Compound, Symmetry, Theory, Result
(251) Be2Cu6Si3 surface, "Ibam, orthorhombic", an ML model of the study of adsorption in HSE06+D4 (starting from r²SCAN's structures), adsorption energy of H by HSE06+D4 -0.42 eV
TiTa3MgNa3O16, "P-4m2, tetragonal", ML-r2SCAN, bulk modulus 110 GPa